Surrogate-model predictions for materials that may not exist (not first-principles results):

When Zr3Y2C5 (100) in Immm is calculated with ML-GGA-PBEsol, the γ_surf is 1.7 J m⁻².

When Dy3As2Se (0001) in P-3m1 is calculated with ML-r2SCAN+rVV10, the γ_surf is 1.4 J m⁻².